# Values estimated by a neural network for known or invented materials

Task: estimate the ML-r2SCAN result for monoclinic Ni2Pd6Sb (nickel palladium antimonide) (C2/m, #12).
Answer: resistivity times mean free path along best axis 13 ×10⁻¹⁶ Ω m²